Predictions of a model fitted to DFT for known or invented materials (not first-principles results):

## Ga2BiSbS6 in P1, S vacancy (V_S), in the growth that favours it most
ML-r2SCAN+rVV10 with HSE06 band edges results
remark: further charges may be stable
defect formation energy at mid-gap: 1.23 eV